Properties predicted by machine learning for materials that may not exist (not first-principles results)

With ML-r2SCAN+rVV10, we obtain for Ga3Se4 [P-1] (at 300 K) a κ$_L$ (isotopically pure) of 2.92 W/(m K).

With ML-r2SCAN+rVV10 with HSE06 band edges, we obtain for a LiI(100)/Hf$_2$N$_2$S(0001) stack a VBM of LiI relative to Hf$_2$N$_2$S of -0.44 eV.

With ML-r2SCAN, we obtain for Co$_3$Ga$_4$(0001) surface [No. 166] a surface formation energy of 1.47 J/m².

Calculations on Bi$_2$PdHfSe$_6$(110) surface [No. 4] with ML-r2SCAN+rVV10 yield a surface formation energy of 0.45 J/m².

With ML-r2SCAN+rVV10 with HSE06 band edges, we obtain for P42/mnm V8N(100) on P-3m1 Mg3Nb6O11(11-20) (remark: this method failed a lab check) a barrier height Φ$_{Bn}$ of 0.52 eV.

Calculations on Al0.9375Ga0.0625As/GaAs0.6875Sb0.3125 on GaAs(001) with ML-HSE06 + SOC (remark: this method failed a lab check) yield a CBM of GaAs$_{0.6875}$Sb$_{0.3125}$ relative to Al$_{0.9375}$Ga$_{0.0625}$As of -0.04 eV.

With ML-r2SCAN, we obtain for LaFe$_6$Al$_6$ [No. 71] a plasma energy of 3.02 eV.

Calculations on Nb$_3$AlGeRh$_4$(118) surface [No. 141] with ML-r2SCAN yield a work function of 4.32 eV.

With ML-r2SCAN, we obtain for Tm$_3$S$_4$ [No. 12] a plasma energy of 3.38 eV.

Calculations on CaMg$_5$Cl$_{12}$ [No. 12] with ML-r2SCAN+rVV10 yield an electron band mass of 0.50 m_e.

With ML-r2SCAN+rVV10, we obtain for amorphous Te$_{60}$Ge$_{23}$Hf$_{17}$ (remark: a learned potential made the glass) a Young's modulus E of 28.6 GPa.

With ML-r2SCAN, we obtain for TbFeSi(201) surface [No. 62] a work function of 3.46 eV.

With ML-r2SCAN, we obtain for RbNaNiAs$_2$ [No. 63] an estimated E$_{gap}$ of 0.42 eV.

Calculations on amorphous ZrO$_2$-TiO$_2$-MgO (molar ratio 83:10:7) with ML-r2SCAN+rVV10 (remark: a learned potential made the glass) yield an energy of formation of -3.60 eV/atom.

With ML-HSE06 + SOC, we obtain for the interface of AlN with In$_{0.25}$Al$_{0.4375}$Ga$_{0.3125}$N, strained to GaN (0001) (remark: this method failed a lab check) a CBM of In$_{0.25}$Al$_{0.4375}$Ga$_{0.3125}$N relative to AlN of -1.55 eV.

With ML-r2SCAN+rVV10, we obtain for Ca$_4$SnS$_5$ [No. 79] (at a temperature of 300 K) a κ$_L$ (isotopically pure) of 4.2 W/(m K).

With ML-r2SCAN, we obtain for Fe$_{15}$Ir$_2$Ru$_{15}$ [No. 11] an estimated E$_{gap}$ of 0.00 eV.

With ML-HSE06 + SOC, we obtain for the interface of Zn$_{0.0625}$Mg$_{0.9375}$Se with In$_{0.5}$Al$_{0.5}$P, strained to InP (001) (remark: this method failed a lab check) a CBM of In$_{0.5}$Al$_{0.5}$P relative to Zn$_{0.0625}$Mg$_{0.9375}$Se of -0.36 eV.

With ML-r2SCAN+rVV10, we obtain for YAgO$_2$ [No. 166] a ΔE$_f$ of -2.52 eV/atom.

Calculations on NiGeO2 [P21] with ML-r2SCAN+U (remark: without LO-TO splitting) yield a highest Γ-point phonon frequency of 730 cm⁻¹.

With ML-HSE06, we obtain for BaGeO$_3$(10$\bar{1}$) surface [No. 15] (from the bulk band edges) an E$_{vac}$ − E$_{VBM}$ of 7.69 eV.

Calculations on Y$_4$MnN$_5$ [No. 2] with ML-r2SCAN yield an electron band mass of 1.08 m_e.

With ML-r2SCAN+rVV10, we obtain for F-43m CdS(110) on I4/mmm Bi2O2Se(103), fit 2 (remark: this method failed a lab check) a work of separation of 0.63 J/m².

Calculations on amorphous Si38Hf36Pd15B11 oxide with ML-r2SCAN (remark: a learned potential made the glass) yield a total dielectric constant (electronic + ionic) of 9.1.